Rough figures, taken from calculations and perturbed at random

Calculations on H atom at an interstitial site, q = -1 in AlN [P63mc] (wurtzite) with approximate r2SCAN yield an activation energy for migration (along [0 0 1]) of 2.48 eV.
With approximate HSE06, we obtain for Si_Hf–V_Hf pair with charge -4 in HfO2 [Pca21] (polar orthorhombic) a hopping barrier for long-range diffusion (along [1 0 0]) of 3.83 eV.
With approximate HSE06, we obtain for substitutional Si on the Hf sublattice beside a N atom occupying an O site in HfZrO4 [Pc] (an ordered alloy) an association energy for N_O(-1) + Si_Hf(0) → N_O–Si_Hf(-1) of 1.13 eV.
Calculations on the nearest-neighbour configuration of a single N atom replacing O and Si occupying one Al site in rhombohedral LaAlO3 with approximate HSE06 (remark: N_O–Si_Al(+5) may not be converged) yield a Fermi-level-dependent binding energy at the valence band's top of -0.36 eV.
With approximate HSE06, we obtain for the nearest-neighbour pair of Si at a site normally held by Al and La on the Al sublattice in α-Al2O3 a +2/+1 thermodynamic level (from VBM) of 0.24 eV.
With approximate HSE06, we obtain for a vacancy on the Mg sublattice next to Sc on the Mg sublattice in B1 MgO an energy released by the reaction Sc_Mg(+1) + v_Mg(0) → Sc_Mg–v_Mg(+1) of 0.48 eV.
Calculations on a nearest-neighbor pair of substitutional nitrogen on the oxygen sublattice and a N_O substitution in InGaZnO4 [P2/m] (an ordered alloy) with approximate HSE06 yield a E_B (neutral) of 0.1 eV.
Calculations on a complex of C substituting for O and substitutional Ga on the In sublattice in bixbyite In2O3 with approximate HSE06 yield a charge-neutral pair binding energy of 0.91 eV.
With approximate HSE06, we obtain for F on N's site next to Fe on Ga's site in wurtzite GaN a complex binding energy with E_F at the conduction band's bottom of 0.55 eV.
Calculations on the first-neighbour pair formed by F on the O sublattice and the B_Si substitutional defect in hafnon (HfSiO4) with approximate HSE06 (remark: the host may rearrange around F_O(-1)) yield a complex binding energy for total charge -2 of -0.51 eV.
Calculations on the Ga monovacancy next to Sn occupying one Ga site in zinc-blende GaAs with approximate HSE06 (remark: Sn_Ga–v_Ga can rearrange into a lower defect) yield a 0/-1 thermodynamic level (from VBM) of 0.86 eV.
With approximate r2SCAN, we obtain for migration of interstitial ruthenium in Y2O3 [Ia-3] (bixbyite, charge +1, unpaired electrons: 1) (remark: If the spin changes on the way, to 3 unpaired electrons, the barrier in r2SCAN could be as low as 2.10 eV; If the spin changes on the way, to 3 unpaired electrons, the barrier in HSE06 could be as low as 2.14 eV) a kinetic barrier to long-range diffusion (in all three dimensions) of 2.3 eV.
With approximate HSE06, we obtain for C on O's site next to interstitial Ga in β-Ga2O3 (remark: C_O–Ga_i(+7) may not be converged; C_O–Ga_i(+6) may not be converged) a transition level above valence band (+7/+6) of 1.49 eV.
With approximate HSE06, we obtain for the first-neighbour pair formed by the Si vacancy and substitutional Sn on the Si site in α-quartz SiO2 (remark: Sn_Si–v_Si(-1) can rearrange into a lower defect; Sn_Si–v_Si can rearrange into a lower defect) a binding energy (positive if they attract) (Fermi level at mid-gap) of 2.37 eV.
Calculations on N on O's site next to N on O's site in Si2N2O [Cmc21] with approximate HSE06 yield a binding energy (positive if they attract) (N_O(-1) + N_O(-1) → N_O–N_O(-2)) of -0.24 eV.
Calculations on the nearest-neighbour pair of N at a site normally held by C and substitutional N on the C site in 4H-SiC with approximate HSE06 (remark: N_C–N_C(+1) may not be converged) yield a binding energy associated with N_C(+1) + N_C(+1) + e⁻ → N_C–N_C(+1) of 0.05 eV.
Calculations on the Ge_Zr-Ti_Zr pair in monoclinic ZrO2 with approximate HSE06 yield an association energy for Ge_Zr(-2) + Ti_Zr(0) → Ge_Zr–Ti_Zr(-2) of 0.26 eV.
With approximate HSE06, we obtain for Sb on Ge's site next to interstitial O in germanium a neutral binding energy of 0.25 eV.
With approximate HSE06, we obtain for Br migration by the interstitial mechanism in MoS2 [P63/mmc] (bulk 2H, charge +1) (remark: The test that the top is a first-order saddle didn't settle) a migration energy (within the (0 0 1) plane) of 0.39 eV.
With approximate HSE06, we obtain for interstitial B atoms in charge state -1 in zinc-blende AlAs a diffusion barrier (in all three dimensions) of 0.92 eV.
Calculations on Al on the Sn site next to In replacing a Sn atom in rutile SnO2 with approximate HSE06 yield a fixed-charge binding energy (q = -1) of -0.04 eV.
With approximate HSE06, we obtain for the Nb-on-Ti substitution and the Ga-on-Ti substitution on neighbouring sites in rutile TiO2 [P42/mnm] (remark: sensitive to the host's soft mode) a stabilization energy of the pair in Ga_Ti(0) + Nb_Ti(+1) → Ga_Ti–Nb_Ti(+1) of 0.38 eV.
Calculations on N on the O site next to a H atom at an interstitial site in rutile GeO2 [P42/mnm] with approximate HSE06 yield a binding energy for N_O(-1) + H_i(+1) → N_O–H_i(0) of 2.14 eV.
Calculations on interstitially diffusing Be in the +2 charge state in Sc2O3 (bixbyite) with approximate HSE06 yield an energy barrier for diffusion (excluding formation) (in all three dimensions) of 1.79 eV.
With approximate HSE06, we obtain for N on O's site next to Sr on La's site in hexagonal La2O3 [P-3m1] (remark: the host may rearrange around N_O–Sr_La(+1); the host may rearrange around N_O(+2)) a charge-conserving binding energy for N_O(+2) + Sr_La(-1) → N_O–Sr_La(+1) of 0.33 eV.
Calculations on interstitial Ru diffusion in InGaAs2 [P-4m2] (ordered zinc-blende, charge +2) with approximate r2SCAN (remark: At the highest saddle the closed shell isn't the lowest electronic state; If the spin changes on the way, to 2 unpaired electrons, the barrier in r2SCAN could be as low as 0.74 eV; If the spin changes on the way, to 2 unpaired electrons, the barrier in HSE06 could be as low as 0.81 eV) yield a hopping barrier for long-range diffusion (within the (0 0 1) plane) of 0.94 eV.
Calculations on Te replacing a Sb atom next to a missing Ga atom in zinc-blende GaSb with approximate HSE06 yield a pair binding energy for a Fermi level at mid-gap of 0.95 eV.
Calculations on the C_Si-O_N pair in β-Si3N4 with approximate HSE06 (remark: C_Si–O_N(-7) can rearrange into a lower defect; the host may rearrange around C_Si–O_N(-7); C_Si–O_N(-7) may not be converged; some electrons of C_Si–O_N(-7) may be the host's own; C_Si(-4) can rearrange into a lower defect; some electrons of C_Si(-4) may be the host's own; C_Si(-4) may not be converged; the host may rearrange around O_N(-3); some electrons of O_N(-3) may be the host's own) yield a pair binding energy (C_Si(-4) + O_N(-3) → C_Si–O_N(-7)) of 0.17 eV.
With approximate HSE06, we obtain for the V_Si-H_i complex in diamond cubic Si [Fd-3m] a fixed-charge binding energy (q = +1) of 1.84 eV.
With approximate HSE06, we obtain for interstitial Sn atoms in the +2 charge state in Cu2O (cuprite) a long-range migration barrier (in all three dimensions) of 0.45 eV.
With approximate r2SCAN, we obtain for Zn on interstitial sites in the 0 charge state in SiGe (ordered zinc-blende) a long-range migration barrier (in all three dimensions) of 0.89 eV.
Calculations on a complex of nitrogen at a carbon site and phosphorus substituting for carbon in diamond with approximate HSE06 yield a E_B (neutral) of 1.98 eV.